Estimated by a model fitted to DFT

## SiC (space group F-43m), Y migration by the vacancy mechanism, 3C, on Si's site, paired with a vacancy of Si, charge 0
ML-HSE06 results
migration barrier: 5.91 eV